Estimated by a model fitted to DFT

Calculations on Ta on Si's site next to interstitial H in 4H-SiC [P63mc] with ML-HSE06 (remark: shallow levels aren't counted) yield a (2+/0) transition level above the valence band of 1.16 eV. Calculations on an iron-on-aluminum substitution paired with a germanium-on-aluminum substitution (Fe_Al–Ge_Al) in sapphire (Al₂O₃) with estimated HSE06 yield a binding energy E_b for Fermi level at the conduction band minimum (energy cost of separating the pair) of -0.88 eV. Calculations on Reᵢ migration in monoclinic ZrO₂ [P2₁/c] (charge state +4) with estimated HSE06 yield a migration barrier of 2.59 eV. Calculations on a phosphorus-on-oxygen substitution paired with a hydrogen interstitial (P_O–Hᵢ) in orthorhombic HfO₂ [Pca2₁] with ML-predicted HSE06 yield a binding energy E_b for (P_O-Hᵢ) (q = +6) from P_O (q = +5) + Hᵢ (q = +1) (energy cost of separating the pair) of -0.34 eV. With surrogate HSE06, we obtain for F on O's site next to W on Ga's site in β-Ga2O3 [C2/m] (remark: shallow levels aren't counted) a (4+/3+) transition level above the valence band of 1.4 eV. With surrogate HSE06, we obtain for a beryllium interstitial paired with a vanadium interstitial in wurtzite GaN [P6₃mc] a binding energy E_b for (Beᵢ-vanadiumᵢ) (q = 0) from Beᵢ (q = +2) + vanadiumᵢ (q = 0) + 2 e⁻ (energy cost of separating the pair) of 1.24 eV. With surrogate HSE06, we obtain for a calcium-on-germanium substitution paired with a lanthanum-on-germanium substitution (Ca_Ge–La_Ge) in quartz-type GeO₂ a binding energy E_b for Fermi level at the conduction band minimum (energy cost of separating the pair) of -0.94 eV.